Machine-learning estimates, not calculations

* CoAl2O4(100)/IrP3(100): estimated r²SCAN+rVV10 work of separation per unit area 1.85 J m-2
* Ag(100)/Y2C(10-14): estimated r²SCAN+rVV10 work of separation per unit area 1.78 J m-2
* Cu2SiSe3(010)/KPrO2(10-14): estimated r²SCAN+rVV10 work of separation per unit area 0.75 J m-2
* CoAl(110)/AlInN2(100) [wurtzite (11-20)]: estimated r²SCAN+rVV10 (remark: this method failed a lab check: work of separation) work of separation per unit area 2.2 J m-2
* CdTe(111)A/RbO(011): estimated r²SCAN+rVV10 work of separation per unit area 0.32 J m-2
* Cu3Ge(100)/Ni3N(0001): estimated r²SCAN+rVV10 work of separation per unit area 4.02 J m-2
* ZnAs(010)/CaMoO4(001): estimated r²SCAN+rVV10 work of separation per unit area 0.43 J m-2
* Be(10-10)/Ca4P2O(001): estimated r²SCAN+rVV10 (remark: this method failed a lab check: work of separation) work of separation per unit area 1.23 J m-2
* Y4C5(100)/AlTi4N3(0001): estimated r²SCAN+rVV10 work of separation per unit area 2.5 J m-2
* PdAs2(110)/TaB2(10-11): estimated r²SCAN+rVV10 work of separation per unit area 1.92 J m-2
* P63/mmc Ti(0001) on P63/mmc Tm(0001): estimated r²SCAN+rVV10 work of separation per unit area 3.21 J m-2
* Ir(111)/LaSn3(111): estimated r²SCAN+rVV10 work of separation per unit area 3.33 J m-2
* Fm-3m LaTe(100) on P212121 KAs(001): estimated r²SCAN+rVV10 (remark: this method failed a lab check: work of separation) work of separation per unit area 0.42 J m-2
* Pb(111) on Sr-ended SrZrO3(010) (orthorhombic perovskite structure): estimated r²SCAN+rVV10 (remark: this method failed a lab check: a work of adhesion's change between two substrates) interface separation energy 0.61 J m-2
* BaF2(110)/TaRuSb(110): estimated r²SCAN+rVV10 work of separation per unit area 1.21 J m-2
* P-6m2 GaSe(0001) on I41/amd HfSiO4(101): estimated r²SCAN+rVV10 work of separation per unit area 0.46 J m-2
* HgPo(100)/Hf2Ge(101): estimated r²SCAN+rVV10 work of separation per unit area 1.96 J m-2
* P-3m1 Mg3Sb2(10-11) on Pnma BaI2(001): estimated r²SCAN+rVV10 work of separation per unit area 0.4 J m-2
* Y2Si2O7(110)/NdAlO3(10-14): estimated r²SCAN+rVV10 work of separation per unit area 1.89 J m-2
* VB(010)/Y2C(0001): estimated r²SCAN+rVV10 work of separation per unit area 3.36 J m-2
* Cu(111)/ReO3(110) (rhenium trioxide structure): estimated r²SCAN+rVV10 (remark: this method has passed no lab check, and failed one on pairs that react) interface separation energy 0.88 J m-2
* Ti2GaC(0001)/Ru5Si3(010): estimated r²SCAN+rVV10 work of separation per unit area 5.2 J m-2
* Zr(0001)/ZrO2-terminated BaZrO3(001) (cubic perovskite structure): estimated r²SCAN+rVV10 (remark: this method failed a lab check: a work of adhesion's change between two substrates) interface separation energy 1.9 J m-2
* BaAg5(10-10)/LiCl(100): estimated r²SCAN+rVV10 (remark: this method failed a lab check: work of separation) work of separation per unit area 0.45 J m-2